Rough figures, taken from calculations and perturbed at random

4H-SiC, $\mathrm{C_{Si}}$-$\mathrm{H_{i}}$ complex by approximate HSE => transition level above valence band (0/-1) 2.77 eV
hexagonal La2O3 (space group P-3m1), Al on La's site next to interstitial O by approximate HSE => binding energy (positive if they attract) (between neutral defects) 0.05 eV